ML estimates for materials that may not exist (not simulated directly)

At the ML-r2SCAN meta-GGA level, AgAsCa$_{3}$O$_{6}$ (11$\bar{2}$0) [R$\bar{3}$c, #167] shows an ionisation energy of 3.71 eV.

According to ML-r²SCAN with HSE06 band edges, a Ti-on-Li antisite defect in Li$_{8}$TiP$_{4}$ (lithium titanium phosphide) [P4$_{2}$mc, #105] (remark: further charges may be stable) has a (-1/0) CTL above the VBM of 1.86 eV.